These calculated values have been blurred a little, so none is exact

With approximate HSE06, we obtain for a nearest-neighbor pair of F at an O site and B on the Be site in wurtzite BeO (P63mc) (remark: B_Be–F_O can rearrange into a lower defect) a binding energy when E_F lies at the valence band's top of -0.83 eV.